Task: estimate the ML-DFT (r2SCAN) result for PrNi3In6 (space group Pmmn, No. 59).
Answer: plasma frequency 3.74 eV

Task: estimate the ML-r2SCAN+rVV10 result for BaSrSn4Bi4 (space group P21/m, No. 11).
Answer: plasma frequency 2.49 eV

Task: estimate the ML-DFT (r2SCAN) result for Ti13Mn8Al9Cd3Fe3 (space group R3m, No. 160).
Answer: plasma frequency 1.77 eV

Task: estimate the ML-r2SCAN+rVV10 result for Y6SiSb5 (space group C2/m, No. 12).
Answer: plasma frequency 2.82 eV

Q: What does ML-DFT (r2SCAN) give for Sc3Rh2Ge4 (space group C2/m, No. 12)?
A: The plasma frequency is 2.86 eV.

Task: estimate the ML-DFT (r2SCAN) result for Ca9Si12Ag6Au5 (space group P-6c2).
Answer: plasma frequency 3.06 eV

Q: What does ML-DFT (r2SCAN) give for LaNi2Zn10 (space group Fmmm)?
A: The plasma frequency is 4.40 eV.

Q: What does ML-DFT (r2SCAN) give for AgIrPdZn (space group Pmmm)?
A: The plasma frequency is 5.52 eV.

Q: What does ML-r2SCAN, from the Fermi surface give for Ni3Al4 (space group I4/mmm, No. 139)?
A: The mean plasma frequency is 5.45 eV.

Task: estimate the ML-DFT (r2SCAN) result for ZrTi3N12 (space group Pm-3m).
Answer: plasma frequency 2.72 eV

Q: What does ML-DFT (r2SCAN) give for Ca3Zn2In7 (space group R-3m, No. 166)?
A: The plasma frequency is 5.19 eV.

Task: estimate the ML-DFT (r2SCAN) result for V2TiAs4 (space group C2/m, No. 12).
Answer: plasma frequency 2.27 eV